Formula & Functional & Remark & ρ [g/cc] \\
\hline
glassy Ge₄₃As₄₈Te₉ & ML-r2SCAN+rVV10 & a learned potential made the glass & 5.15 \\